Estimated by a model fitted to DFT

compound; method; work of separation per unit area [J/m2]
Fd-3m ZrW2(100)/P6/mmm NdGa2(10-12) interface; ML-estimated r²SCAN+rVV10; 3.62
Pm-3m Ni3Si(110) on P21/m TaSe3(001); ML-estimated r²SCAN+rVV10; 2.47